WPd2K4S6 [No. 1] (at 300 K) was studied in ML-r2SCAN+rVV10, where its κ_lat without phonon-isotope scattering equals 0.57 W m⁻¹ K⁻¹.